These notes report only estimates from a machine-learned model of what the named methods would give, not calculations or measurements. Some random noise has been added.

Checked the estimated HSE06 defect-pair binding energy for one Co atom in place of a host Hf atom as a nearest neighbour of the N_O substitutional defect in HfO2 (P21/c) (remark: all defects neutral) and got 0.52 eV.
The estimated HSE06 prediction for the defect-defect binding energy of substitutional Mn on the Te site and substitutional W on the Te site side by side in monolayer MoTe2 (remark: all defects neutral) is about 1.34 eV.
As for a substitutional B atom sitting between the Ni3Ge (Cu3Au type) film and the Ge(111) surface (remark: an idealized interface), the dopant segregation energy (positive if the dopant prefers the semiconductor interior to every interface site) with estimated r2SCAN comes out at -0.7 eV.
Modelling the nearest-neighbour configuration of a vacant Se site and Nb at a site normally held by Zn in ZnSe with estimated HSE06, one finds that the neutral binding energy (referenced to the two isolated neutral defects, positive if pairing is favoured) is about 1.3 eV.
In this work, the minimum segregation energy (interface minus semiconductor interior, at the most favourable site) for Pd2Ge on Ge(111) with Bi substituting for Ge at the interface (remark: an idealized interface) at the estimated r2SCAN level is -1.4 eV.
The value we adopt for the estimated r2SCAN+rVV10 separation energy per unit area (after relaxation, impurity kept on the side that minimizes the energy) of a film of Cu(001) on TiSi-ended Ti5Si3(10-11) (Mn5Si3 structure) with 1.1e15 atoms/cm² of B at the interface (remark: this method has passed no lab check, and failed one on pairs that react) is 2.91 J/m².
Question: For Ti substituting for Cu directly beside the Zn interstitial in cuprite Cu2O, what is the neutral complex binding energy in estimated HSE06? Answer: about 2.3 eV.
For the Rh(111)/baddeleyite-type ZrO2(-111) interface after the addition of 12.0 atoms of N per square nanometre (remark: not checked against measurements), estimated r2SCAN gives the film-substrate work of separation (including relaxation, with the impurity remaining on the surface where it is more stable) as 0.0 J/m².
Q: What is the estimated HSE06 pairing energy (isolated neutral defects minus neutral pair, positive if bound) for the 1NN complex of B at a site normally held by Si with a single Sc interstitial in SiGe? A: 1.74 eV.
Result for Y on the Si sublattice and one Cr atom in an interstitial position on neighbouring sites in SiGe, ordered as zinc blende (the real alloy is random), estimated HSE06 level, binding energy (cost of moving the two defects far apart, all species neutral): 1.80 eV.
Our estimated r2SCAN estimate of the energy of segregation (dopant at the optimal interface site minus dopant in the semiconductor) for the Pd_i defect at an interface site in the Ru2Si/Ge(111) stack (remark: an idealized interface) is about -1.6 eV.
When the first-neighbour pair formed by Bi at a site normally held by F and a single S interstitial in fluorite CaF2 is treated with estimated HSE06, the neutral-pair binding energy is 4.97 eV.
For Te substituting for Ge directly beside substitutional Hf in Ge (Fd-3m), estimated HSE06 gives the binding energy (energy released when two neutral defects form a neutral pair) as 1.33 eV.
We report the estimated HSE06 defect binding energy (pair and separate parts all uncharged, positive means bound) for SiGe, ordered as zinc blende (the real alloy is random) containing the V_Si defect and the C interstitial as nearest neighbours as 3.46 eV.
System: the Be monovacancy as a nearest neighbour of the Zn-on-Be substitution in wurtzite BeO; functional: estimated HSE06; binding energy (energy released when two neutral defects form a neutral pair): 1.5 eV.
As for the first-neighbour pair formed by substitutional Mg on the Mo site and the Ga_Mo substitutional defect in MoS2 (P63/mmc) (remark: all defects neutral), the defect-defect binding energy with estimated HSE06 comes out at 0.6 eV.
The estimated r2SCAN+rVV10 number for the relaxed work of separation (impurity left on the energetically preferred surface) of the CuPd(110)-on-MgF2(101) (rutile structure) interface carrying F at a coverage of 0.44 ML (remark: this method failed a lab check: a work of adhesion's change between two substrates) is 1.2 J/m².
The short answer is that the estimated HSE06 neutral-state binding energy for the Pt_i defect and a single Pt atom replacing Ge side by side in SiGe, ordered as zinc blende (the real alloy is random) is about 1.0 eV.
